These calculated values have been blurred a little, so none is exact

- α-quartz SiO2, nearest-neighbor pair of the silicon vacancy and a Hf_Si substitution: approximate HSE06 (remark: Hf_Si–v_Si(-4) can rearrange into a lower defect; Hf_Si–v_Si(-4) has rearranged away from the named sites; Hf_Si–v_Si(-4) may not be converged; Hf_Si–v_Si can rearrange into a lower defect; v_Si(-4) may not be converged) binding energy when E_F lies at the conduction band's bottom 1.72 eV
- β-Ga2O3, one Li atom in an interstitial position as a nearest neighbour of S at a site normally held by O: approximate HSE06 pair binding energy (S_O(+2) + Li_i(+1) → S_O–Li_i(+3)) -0.66 eV
- CuAu-I ordered InGaAs2, Be on Ga's site next to a vacancy of As, an ordered alloy: approximate HSE06 charge-conserving binding energy for Be_Ga(-1) + v_As(+1) → Be_Ga–v_As(0) 0.67 eV
- wurtzite GaN, Fe_Ga-Be_i complex: approximate HSE06 binding energy, neutral complex from neutral partners 2.21 eV